Estimates, from a fitted model

Columns: ML-estimated lattice constant a [nm]; ML-estimated bulk modulus [GPa]; ML-estimated Debye temperature [K]; ML-estimated isotropic shear modulus [GPa]; ML-estimated Young's modulus E [GPa]
Mn2Ni (Fd-3m) | 0.445 100 409 65 170
Ga₃Gd (Pm3̄m, No. 221) | 0.437 71 253 38.9 100
RbSi2P3O12 (R-3c) | 0.81 70 602 57 130
Mg₂Ni₂Sr (I4/mmm, No. 139) | 0.65 49 277 23.0 60
Co₂₉Ga₁₀P₄Pr₃ (P4/nmm, No. 129) | 0.87 150 378 69 190
AsPtSe (I4/mmm, No. 139) | 0.576 120 262 47.0 130
Hf₄NPt₂ (Fd3̄m, No. 227) | 1.23 220 230 82 220
Na(NiSe)2 (I4/mmm) | 0.387 47 225 19.6 52
La₂Mo (P6₃/mmc, No. 194) | 0.76 46 159 17.8 48
As₄Ba₄Zr (P4̄3n, No. 218) | 1.07 36 194 19.3 49
Pt(WS4)2 (P213) | 0.87 22 188 13.6 34
Rb₀.₁K₀.₉F (Fm3̄m, No. 225) | 0.611 31 311 15.7 40
AlSiTb (P6/mmm, No. 191) | 0.426 90 435 63 150
GaH₃C₆Cl₂O (I4₁/a, No. 88) | 1.17 10 210 5.1 13
Hf₂Si₅ (P4/mbm, No. 127) | 0.554 140 475 99 240
Ba₂Ge₂Sn (P4/mbm, No. 127) | 0.89 37 200 20.6 52